Estimated by a model fitted to DFT

With surrogate r2SCAN+rVV10, we obtain for AgAlTe₂(101) [I4̄2d] on a ZnS(110) [F4̄3m] substrate a separation work of 0.33 J/m². With surrogate r2SCAN+rVV10, we obtain for V₂B₃(111) [Cmcm] on a SrSi₆N₈(010) [Imm2] substrate (remark: this method failed a lab check: work of separation) a separation work of 1.81 J/m².